# Properties predicted by machine learning (not first-principles results)

## Al-terminated Ti2AlC (0001)/Ni (001) interface
ML-r²SCAN+rVV10 results
remark: this method failed a lab check
work of separation: 4.58 J/m²

## Ba(110) on Ta2O5(110) (B-type pentoxide structure)
ML-r²SCAN+rVV10 results
remark: this method failed a lab check
work of separation: 1.86 J/m²